Properties predicted by machine learning for materials that may not exist:

Si(100) covered by ScRh<sub>3</sub> was studied in ML-r2SCAN with HSE06 band edges (remark: this method failed a lab check), where its electron barrier equals 0.50 eV.
AlGaN<sub>2</sub>(0001) covered by ScIn<sub>3</sub> was studied in ML-r2SCAN with HSE06 band edges (remark: this method failed a lab check), where its electron barrier equals 1.74 eV.